Q: What does ML-r2SCAN give for the a-SiO2/a-HfO2 heterostructure with a ternary oxide interlayer of 75 cation% Ce and 25 cation% Cs (remark: a learned potential made the glass; this method failed a lab check; the HfO2 is largely crystalline)?
A: The threshold shift is -0.714 V.